Estimates for ideal, clean interfaces

{"compound": "Nb3Pt(111) on top of Co2B(110)", "method": "estimated r2SCAN+rVV10", "ideal work of separation (W_sep) [J m⁻²]": 5.9}
{"compound": "Cu(001)/B-terminated aluminium diboride-structured AlB2(0001)", "method": "estimated r2SCAN+rVV10", "remark": "this method has passed no lab check, and failed one on pairs that react", "separation work [J m⁻²]": 3.3}
{"compound": "VIr3(111) on top of TiSi2(001) (Fddd)", "method": "estimated r2SCAN+rVV10", "ideal work of separation (W_sep) [J m⁻²]": 5.3}
{"compound": "La10Si8O3(10-10) on top of Tl(10-10)", "method": "estimated r2SCAN+rVV10", "ideal work of separation (W_sep) [J m⁻²]": 1.3}
{"compound": "Bi(0001) on SrO(110) (rock salt structure)", "method": "estimated r2SCAN+rVV10", "remark": "this method failed a lab check: a work of adhesion's change between two substrates", "separation work [J m⁻²]": 0.6}
{"compound": "tetragonal YSi2(001) on top of La2O2Te(101)", "method": "estimated r2SCAN+rVV10", "remark": "this method failed a lab check: work of separation", "ideal work of separation (W_sep) [J m⁻²]": 0.7}
{"compound": "P-6m2 LiPd(0001) on Pm-3m YB6(111)", "method": "estimated r2SCAN+rVV10", "ideal work of separation (W_sep) [J m⁻²]": 2.2}
{"compound": "P-3m1 Ag2F(10-10) on P-3m1 Rb2PtC2(10-10)", "method": "estimated r2SCAN+rVV10", "remark": "this method failed a lab check: work of separation", "ideal work of separation (W_sep) [J m⁻²]": 0.6}
{"compound": "Fm-3m Pb(100) on Pnma MoGe2(101)", "method": "estimated r2SCAN+rVV10", "ideal work of separation (W_sep) [J m⁻²]": 1.9}
{"compound": "Cs2S3(110) on top of Cu2MgSiSe4(010)", "method": "estimated r2SCAN+rVV10", "ideal work of separation (W_sep) [J m⁻²]": 0.4}
{"compound": "Pm-3m TbZn(110) on P4/mbm Hf3Ge2(100)", "method": "estimated r2SCAN+rVV10", "ideal work of separation (W_sep) [J m⁻²]": 2.7}
{"compound": "tetragonal YSi2(001) on top of tetragonal MoO2(001)", "method": "estimated r2SCAN+rVV10", "ideal work of separation (W_sep) [J m⁻²]": 1.5}
{"compound": "Hf3AlN(001) on top of CuS(0001)", "method": "estimated r2SCAN+rVV10", "ideal work of separation (W_sep) [J m⁻²]": 3.7}
{"compound": "VNi3(112) on top of NiSi(011)", "method": "estimated r2SCAN+rVV10", "ideal work of separation (W_sep) [J m⁻²]": 4}
{"compound": "InGaN2(110) [wurtzite (10-10)] on top of SrMoO4(112)", "method": "estimated r2SCAN+rVV10", "ideal work of separation (W_sep) [J m⁻²]": 0.8}
{"compound": "Mo(110)/rock salt-structured BaO(001)", "method": "estimated r2SCAN+rVV10", "remark": "this method failed a lab check: a work of adhesion's change between two substrates", "separation work [J m⁻²]": 1.4}
{"compound": "CdBr2(0001) on top of YCuS2(001)", "method": "estimated r2SCAN+rVV10", "ideal work of separation (W_sep) [J m⁻²]": 0.2}
{"compound": "LiC(101) on top of CaCO3(10-14)", "method": "estimated r2SCAN+rVV10", "ideal work of separation (W_sep) [J m⁻²]": 0.6}
{"compound": "Bi2O2Se(101) on top of BaZnF4(010)", "method": "estimated r2SCAN+rVV10", "ideal work of separation (W_sep) [J m⁻²]": 0.3}
{"compound": "Fe(110) on top of ZrRh3(100)", "method": "estimated r2SCAN+rVV10", "ideal work of separation (W_sep) [J m⁻²]": 4.5}
{"compound": "NdPt2(100) on top of Pd7Se4(010)", "method": "estimated r2SCAN+rVV10", "ideal work of separation (W_sep) [J m⁻²]": 2.9}
{"compound": "Fm-3m TaN(100) on Fm-3m CsH(100)", "method": "estimated r2SCAN+rVV10", "remark": "this method failed a lab check: work of separation", "ideal work of separation (W_sep) [J m⁻²]": 1.1}
{"compound": "Fm-3m Li2O(111) on Pnma Ca3SiO(110)", "method": "estimated r2SCAN+rVV10", "ideal work of separation (W_sep) [J m⁻²]": 0.5}
{"compound": "BaAg5(0001) on top of YPt3(111)", "method": "estimated r2SCAN+rVV10", "ideal work of separation (W_sep) [J m⁻²]": 2.5}
{"compound": "V3Sn(100) on top of TaS2(0001)", "method": "estimated r2SCAN+rVV10", "ideal work of separation (W_sep) [J m⁻²]": 2.3}
{"compound": "Im-3m Li(100) on Fm-3m Mg2Sn(111)", "method": "estimated r2SCAN+rVV10", "remark": "this method failed a lab check: work of separation", "ideal work of separation (W_sep) [J m⁻²]": 1.1}
{"compound": "P-1 In4Sn3O12(001) on I4122 CdAs2(100)", "method": "estimated r2SCAN+rVV10", "ideal work of separation (W_sep) [J m⁻²]": 1.1}
{"compound": "Al(001)/ilmenite-structured MgTiO3(10−14)", "method": "estimated r2SCAN+rVV10", "remark": "this method failed a lab check: a work of adhesion's change between two substrates", "separation work [J m⁻²]": 1}
{"compound": "Fm-3m TaN(100) on I4/mcm Fe2B(001)", "method": "estimated r2SCAN+rVV10", "ideal work of separation (W_sep) [J m⁻²]": 3.1}
{"compound": "WN(10-12) on top of TiAlN2(001) [rock salt (100)]", "method": "estimated r2SCAN+rVV10", "ideal work of separation (W_sep) [J m⁻²]": 4.4}
{"compound": "SrS(100) on top of SrAgP(10-14)", "method": "estimated r2SCAN+rVV10", "ideal work of separation (W_sep) [J m⁻²]": 0.7}
{"compound": "Sb(0001)/Sr-terminated cubic perovskite-structured SrVO3(001)", "method": "estimated r2SCAN+rVV10", "remark": "this method has passed no lab check, and failed one on pairs that react", "separation work [J m⁻²]": 0.6}